# Predictions of a model fitted to DFT (not first-principles results)

ML-hybrid DFT (HSE06) run on monoclinic Mg2Sn9O13 [C2/m, no. 12], Sn antisite on the O site (remark: further charges may be stable) finished: transition level above valence band (+1/0) = 0.87 eV
ML-r2SCAN with HSE06 band edges run on NaAg3Hg2Ge2S8 [P-4], V on Hg's site (remark: further charges may be stable) finished: transition level above valence band (+1/0) = 1.23 eV
ML-r2SCAN with HSE06 band edges run on hexagonal Tb3CuSnS7 [P63, no. 173], Mg-for-Tb substitution (remark: further charges may be stable; 4f levels left out) finished: transition level above valence band (+1/0) = 0.35 eV
ML-r2SCAN with HSE06 band edges run on orthorhombic NiSeO3 (nickel selenite) [Pnma, no. 62], native O interstitial (remark: further charges may be stable) finished: transition level above valence band (+1/0) = 0.68 eV
ML-r2SCAN with HSE06 band edges run on monoclinic YCuSe2 [C2/m, no. 12], Mn-for-Cu substitution (remark: further charges may be stable) finished: transition level above valence band (+1/0) = 1.57 eV
ML-DD-RSH-CAM run on CsKCdCl4 [P21/m], Cl vacancy (remark: further charges may be stable) finished: transition level above valence band (+1/0) = 5.38 eV
ML-hybrid DFT (HSE06) run on orthorhombic InAlN2 [Pna21, no. 33], H at an interstitial site (remark: further charges may be stable) finished: transition level above valence band (+1/0) = 2.74 eV
ML-r2SCAN with HSE06 band edges run on tetragonal Zn2GeSiP4 [I-4, no. 82], As-for-Si substitution (remark: further charges may be stable) finished: transition level above valence band (+1/0) = 1.44 eV
ML-hybrid DFT (HSE06) run on orthorhombic CaMgGe [Pnma, no. 62], Ba-for-Ca substitution (remark: further charges may be stable) finished: transition level above valence band (+1/0) = 0.01 eV
ML-hybrid DFT (HSE06) run on monoclinic Cu2HgIn2S5 [Cm, no. 8], H at an interstitial site (remark: further charges may be stable) finished: transition level above valence band (+1/0) = 0.73 eV
ML-DD-RSH-CAM run on MgSeO4·H2O [C2/c], interstitial O (remark: further charges may be stable) finished: transition level above valence band (+1/0) = 3.32 eV
ML-DD-RSH-CAM run on rhombohedral Bi2Te2S [R-3m, no. 166], F-for-S substitution (remark: further charges may be stable) finished: transition level above valence band (+1/0) = 0.69 eV
ML-r2SCAN with HSE06 band edges run on tetragonal BaMoO4 (barium molybdate) [I41/a, no. 88], Cl-for-O substitution (remark: further charges may be stable) finished: transition level above valence band (+1/0) = 3.66 eV
ML-hybrid DFT (HSE06) run on tetragonal InGaN2 [I-42d, no. 122], Si-for-Ga substitution (remark: further charges may be stable) finished: transition level above valence band (+1/0) = 1.50 eV
ML-DD-RSH-CAM run on orthorhombic BaNiO2 [Cmcm, no. 63], Pm-for-Ba substitution (remark: further charges may be stable; 4f levels left out) finished: transition level above valence band (+1/0) = 2.16 eV
ML-r2SCAN with HSE06 band edges run on tetragonal CdAs2 (cadmium diarsenide) [P43212, no. 96], As vacancy (remark: further charges may be stable) finished: transition level above valence band (+1/0) = 0.67 eV
ML-DD-RSH-CAM run on Y2Th4SnSe12 [P-31m], Ni on Y's site (remark: further charges may be stable) finished: transition level above valence band (+1/0) = 0.01 eV
ML-hybrid DFT (HSE06) run on orthorhombic MgSi2B12 [Pbam, no. 55], native Mg interstitial (remark: further charges may be stable) finished: transition level above valence band (+1/0) = 2.24 eV
ML-hybrid DFT (HSE06) run on tetragonal AgCuAl2Te4 [I-42m, no. 121], Sr-for-Ag substitution (remark: further charges may be stable) finished: transition level above valence band (+1/0) = 1.45 eV
ML-hybrid DFT (HSE06) run on AgVO3 [Cm], Mn on V's site (remark: further charges may be stable) finished: transition level above valence band (+1/0) = 0.23 eV
ML-hybrid DFT (HSE06) run on rhombohedral Li3In2GeSe6 [R3, no. 146], In antisite on the Li site (remark: further charges may be stable) finished: transition level above valence band (+1/0) = 1.20 eV
ML-hybrid DFT (HSE06) run on monoclinic Sr4AlNbO8 [P21/c, no. 14], Mn-for-Sr substitution (remark: further charges may be stable) finished: transition level above valence band (+1/0) = 1.72 eV
ML-hybrid DFT (HSE06) run on rhombohedral ZnAlSbSe [R3m, no. 160], Se antisite on the Sb site (remark: further charges may be stable) finished: transition level above valence band (+1/0) = 1.31 eV
ML-DD-RSH-CAM run on trigonal RaSrZn2O2S2 [P3m1, no. 156], O vacancy (remark: further charges may be stable) finished: transition level above valence band (+1/0) = 2.81 eV
ML-hybrid DFT (HSE06) run on monoclinic Na3ScNp2S6 [C2/m, no. 12], Na antisite on the Np site (remark: further charges may be stable) finished: transition level above valence band (+1/0) = 0.09 eV
ML-r2SCAN with HSE06 band edges run on cubic ZnSc2Se4 [Fd-3m, no. 227], native Se interstitial (remark: further charges may be stable) finished: transition level above valence band (+1/0) = 0.26 eV
ML-hybrid DFT (HSE06) run on orthorhombic InB2N3 [Cmc21, no. 36], N vacancy (remark: further charges may be stable) finished: transition level above valence band (+1/0) = 3.19 eV
ML-r2SCAN+rVV10 with HSE06 band edges run on monoclinic Sn(SO4)2 (tin(IV) sulfate) [C2/m, no. 12], O vacancy (remark: further charges may be stable) finished: transition level above valence band (+1/0) = 1.09 eV
ML-r2SCAN with HSE06 band edges run on monoclinic Sr3Ga2P4 [C2/c, no. 15], native P interstitial (remark: further charges may be stable) finished: transition level above valence band (+1/0) = 0.47 eV
ML-hybrid DFT (HSE06) run on orthorhombic BaHfSe3 [Pnma, no. 62], Nb-for-Hf substitution (remark: further charges may be stable) finished: transition level above valence band (+1/0) = 0.70 eV
ML-hybrid DFT (HSE06) run on CaVO3 [P21/m], F on O's site (remark: further charges may be stable) finished: transition level above valence band (+1/0) = 1.38 eV
ML-hybrid DFT (HSE06) run on rhombohedral RbScS2 [R-3m, no. 166], S vacancy (remark: further charges may be stable) finished: transition level above valence band (+1/0) = 2.61 eV